Output of a DFT surrogate for possibly hypothetical materials (not calculations):

ML-r2SCAN+rVV10 run on amorphous Ti27.5Ba8.7O63.8 (remark: a learned potential made the glass) finished: modulus of elasticity = 87 GPa
ML-r2SCAN meta-GGA run on amorphous Si25.9Ba8.4K3.8O62 (remark: a learned potential made the glass) finished: static relative permittivity = 7.27